{"compound": "Ir(111) on Sn-ended Ti2SnC(0001) (211 MAX structure)", "method": "ML-r²SCAN+rVV10", "remark": "this method failed a lab check", "separation work [J m-2]": 3.4}
{"compound": "Al1 La1 O10 P1 Ra2 Sb1", "space_group": "Fm-3m", "method": "ML-r²SCAN+U and HSE06", "ε_s": 21}
{"compound": "Nb1 Ta6 W3", "space_group": "C2/c", "method": "ML-r2SCAN meta-GGA", "shear modulus μ [GPa]": 66}
{"compound": "CaNb2O4", "space_group": "I41/a", "method": "ML-HSE06 hybrid DFT", "estimated VBM–CBM gap [eV]": 1.8}
{"compound": "Pb(111)/PbO(001) stack", "method": "ML-r²SCAN+rVV10", "remark": "this method failed a lab check", "separation work [J m-2]": 0.3}
{"compound": "Ge1 Ta1 Y1", "space_group": "I4/mmm", "method": "ML-GGA-PBEsol", "bulk modulus K [GPa]": 110}
{"compound": "a-Ti-Sr-O-N (cation ratio Ti:Sr = 74:26, N/(N+O) = 0.31)", "method": "ML-r²SCAN with HSE06's shift", "remark": "a learned potential made the glass; this method failed a lab check", "estimated E_g (Tauc) [eV]": 3.4}
{"compound": "Au1 Sc1 Sn1", "space_group": "F-43m", "system": "Nb_Sn", "method": "ML-HSE06 hybrid DFT", "remark": "further charges may be stable", "(0/+) donor level above the valence band [eV]": 0.0}